Machine-learning estimates, not calculations

{"compound": "Cmce Ga(100) on P63/mmc Ru(10-10)", "method": "estimated r2SCAN+rVV10", "work of separation [J m⁻²]": 3.75}
{"compound": "Fm-3m NdS (100)/P4mm PbTiO3 (100) interface", "method": "estimated r2SCAN+rVV10", "remark": "this method failed a lab check: work of separation", "work of separation [J m⁻²]": 2.45}
{"compound": "Im-3m V (111)/Fm-3m Co (111) interface", "method": "estimated r2SCAN+rVV10", "work of separation [J m⁻²]": 4.68}
{"compound": "Pm-3m Pd3Sn(100) on P63/mmc AgAlO2(10-10)", "method": "estimated r2SCAN+rVV10", "remark": "this method failed a lab check: work of separation", "work of separation [J m⁻²]": 1.26}
{"compound": "Fd-3m LaRh2 (111)/P2_1/m ZrS3 (001) interface", "method": "estimated r2SCAN+rVV10", "remark": "this method failed a lab check: work of separation", "work of separation [J m⁻²]": 1.88}
{"compound": "Im-3m Nb (100)/R-3c IrF3 (10-11) interface", "method": "estimated r2SCAN+rVV10", "remark": "this method failed a lab check: work of separation", "work of separation [J m⁻²]": 4.58}
{"compound": "P6_3/mmc Al5C3N (0001)/Fm-3m Rb2Se (111) interface", "method": "estimated r2SCAN+rVV10", "work of separation [J m⁻²]": 0.25}
{"compound": "Im-3m Nb (100)/Pnma MoGe2 (100) interface", "method": "estimated r2SCAN+rVV10", "work of separation [J m⁻²]": 4.66}
{"compound": "Fm-3m ScSe (100)/Fm-3m LaS (100) interface", "method": "estimated r2SCAN+rVV10", "work of separation [J m⁻²]": 0.62}
{"compound": "P6_422 TaSi2 (10-11)/P6_3/mmc PtSn (10-11) interface", "method": "estimated r2SCAN+rVV10", "work of separation [J m⁻²]": 2.87}
{"compound": "P4/mbm Ta3B2(110) on Imma Zn2SnO4(100) [spinel (110)]", "method": "estimated r2SCAN+rVV10", "remark": "this method failed a lab check: work of separation", "work of separation [J m⁻²]": 3.48}
{"compound": "Fm-3m Ag(111) on Fm-3m CaS(100)", "method": "estimated r2SCAN+rVV10", "remark": "this method failed a lab check: work of separation", "work of separation [J m⁻²]": 0.72}
{"compound": "I4_1md NbAs (103)/R-3c Ni3C (11-23) interface", "method": "estimated r2SCAN+rVV10", "work of separation [J m⁻²]": 3.13}
{"compound": "Pbam PbZrO3 (001)/Cmc2_1 Sr2Nb2O7 (010) interface", "method": "estimated r2SCAN+rVV10", "work of separation [J m⁻²]": 1.13}
{"compound": "Fm-3m K2Te (110)/Fm-3m ScN (100) interface", "method": "estimated r2SCAN+rVV10", "work of separation [J m⁻²]": 0.35}
{"compound": "HfGeO4 (112) (scheelite structure)–Ru (0001) interface", "method": "estimated r2SCAN+rVV10", "remark": "this method failed a lab check: a work of adhesion's change between two substrates", "work of separation [J m⁻²]": 2.12}